Estimates, from a fitted model

# ML-estimated volume per atom [Å³]; ML-estimated Young's modulus [gigapascals]
Ca₁₄SnB₄N₈O₁₀ | 14.02 108
Rh₂CO | 11.10 152
Si₀.₇Sn₀.₃ | 23.7 111
BiSF [P4/nmm, tetragonal] | 19.78 60
EuTeSe₂O₈ | 14.63 68
Sc2Te3O12 | 12.04 190
Cs₂LiMn₃O₁₂F₃ | 16.27 23.6
Na₃Sr₄C₃O₉Cl₅ | 16.90 51
GdH₂C₃Br₉O₅ | 23.3 15.3
KV₂H₃Cu₂O₈F₂ | 11.42 70
SnSe2Cl12 | 28.9 13.5
K₂MoN₃Cl₃O₅ | 18.78 18.4
TiAs₂Te₆ | 28.1 41.4
Co₀.₀₅Nb₀.₉₅RuP | 14.03 297
WTe₆ICl₆ | 31.5 22.6
BiH7Ga4SeCl2O2 | 16.92 25.3
La₁₃BaC₄I₃N₂O | 26.3 73
Rb₃SrDy₇TeO₁₅ | 16.06 127
LiCoSi₂O₆ | 10.03 174
Na2TaCuS4 | 24.4 24.7
TbSb₀.₇Bi₀.₃ [Fm-3m, cubic] | 29.9 89
Na₂NbAsO₆ | 13.50 86
K4GeSe3.85S0.15 | 32.1 19.9
ScP2H7CSO8 | 10.74 33.3
Nd₂Mo₂O₉ | 13.83 110
V₀.₆Nb₀.₄AgP₂S₆ | 20.8 35.4
InSI [I41/a] | 33.1 23.6
Li₃YbBi₂ | 23.1 55
Au₀.₉₂Pt₀.₀₈ | 16.70 86
Sr₂Cs₃Hf₂S₂₀As₅ | 27.5 32.2
Pr₄PtO | 25.2 67
KYbO₂ | 15.27 128